Estimated by a model fitted to DFT

Pm-3m SrTl(111) on R-3m Al4C3(0001) by surrogate r2SCAN+rVV10 (remark: this method failed a lab check: work of separation) => work of separation (WoS) 0.97 J/m2